ML-r2SCAN+rVV10 gives ordered Cd$_{0.6}$Hg$_{0.4}$Se (C2) a K$_{0}$ of 52 GPa.

ML-r2SCAN meta-GGA predicts that V$_{64}$ZnRh$_{31}$C$_{32}$ (P$\bar{6}$m2) has an E$_{form}$ of -0.53 eV/atom.

ML-r2SCAN+rVV10 predicts that TaN(10$\bar{1}$1) [P$\bar{6}$m2] on a RbBr(100) substrate (remark: this method failed a lab check) has a separation work of 0.74 J m⁻².

ML-r2SCAN meta-GGA predicts that LaHf$_{2}$As$_{4}$ (Pnma) has a shear modulus G of 53 GPa.

ML-HSE06+SOC gives an Al$_{0.0625}$Ga$_{0.9375}$P$_{0.6875}$Sb$_{0.3125}$/In$_{0.0625}$Al$_{0.375}$Ga$_{0.5625}$As heterostructure, strained to GaAs (001) (remark: this method failed a lab check) an E$_{v}$(Al$_{0.0625}$Ga$_{0.9375}$P$_{0.6875}$Sb$_{0.3125}$) - E$_{v}$(In$_{0.0625}$Al$_{0.375}$Ga$_{0.5625}$As) of 0.33 eV.

ML-r2SCAN+rVV10 gives Ca$_{2}$Sn$_{2}$SeO$_{3}$ (Ima2) a K$_{0}$ of 47.2 GPa.

ML-r2SCAN with HSE06's shift predicts that amorphous Zr–Si–Hf–Y–O–N (14 at.% Zr, 12.9 at.% Si, 7 at.% Hf, 5.1 at.% Y, 32.4 at.% O and 28.7 at.% N) (remark: a learned potential made the glass; this method failed a lab check) has an estimated Tauc gap energy E$_{T}$ of 3.52 eV.

ML-r2SCAN+rVV10 gives amorphous Pt83La17 oxynitride with 20% N (remark: a learned potential made the glass) an elastic modulus of 81 GPa.

an ML model of the study of adsorption in HSE06 (starting from r2SCAN's structures) gives Hf$_{3}$MnCu$_{2}$(010) surface (Cmmm) a DFT-HSE06 adsorption energy of atomic hydrogen of -1.02 eV.

ML-HSE06 on a learned potential's paths predicts that migration of the Sc interstitial in Ce$_{2}$Sc$_{2}$O$_{7}$ (Fd$\bar{3}$m) (ion charge: 3, path: the easiest) has a migration energy ΔE$_{m}$ of 1.33 eV.

ML-r2SCAN+rVV10 gives Ba$_{2}$Y$_{2}$Ga$_{3}$Ag$_{2}$Se$_{10}$ (P$\bar{1}$) a m$_{e}$* of 1.12 mₑ.

ML-HSE06 hybrid DFT predicts that N substituting for O in RbOH (Pnma) (remark: further charges may be stable) has an acceptor ionization energy (1-/0) of 3.58 eV.

ML-r2SCAN meta-GGA gives Hf$_{2}$VGe$_{2}$ (P4/mbm) an intraband plasma frequency of 2.19 eV.

ML-r2SCAN+rVV10 with HSE06 band edges gives TiS$_{3}$ monolayer contacted by TaSe$_{2}$ (remark: this method failed a lab check) an electron Schottky barrier of 0.79 eV.

ML-r2SCAN meta-GGA gives Hf$_{4}$AgIn (Cmmm) a shear modulus G of 50 GPa.

ML-r2SCAN meta-GGA gives Y$_{6}$Hf$_{3}$Si$_{6}$O$_{11}$(130) surface (Cmmm) a work function of 3.26 eV.